Estimates, from a fitted model

# ML-estimated incompressibility [gigapascals]; ML-estimated volume per atom [Å³]
CeHf3N5 (P212121, #19): 195, 12.8
AlVO4: 120, 11.5
Mn0.12Al0.68Ni6.32W0.88 (Pm-3m): 214, 11.5
Ir0.97Re0.03: 355, 14.2
Ce3Hf5In3Ge10: 98, 21
Zr0.85Nd0.15B12: 228, 7.9
BaSbF7: 35.5, 14.9
Ca0.09Sr0.91Co1.92As2: 64, 18.4
SrSn12Rh4: 90, 22
LaCrSe3: 83, 22
YbCoS3: 78, 18.0
Mn5Al2Sn0.3P0.7: 108, 13.4
BaAs12Ni4: 95, 18.6
FeNiN: 191, 9.9
MnFeGe: 102, 13.0
Bi0.9Ga0.1S2 (C2/m, #12): 39.4, 24
Ni7Sb2O12: 187, 10.2
Cu12LaP6: 120, 14.1
Ba3O9Pt2Y: 122, 15.0
RbEu3I3Br4: 20.8, 36
Zn2MoI5: 17.1, 35
Pr3Hf3SnIr9: 180, 18.4
SrTa2O2F8: 52, 14.2
Na4ZnO4: 59, 13.5
Ni2Rh3N: 240, 11.5
Rh0.3Ga0.7O1.95: 209, 10.2
BaPd3S4: 76, 21
Na4Sn24: 40.1, 29
Ca0.98Sr0.02F2 (Fm-3m, #225): 83, 13.7
NiAu2SO5: 66, 13.5
Cs2NaCl3: 18.5, 33
RbN: 16.7, 26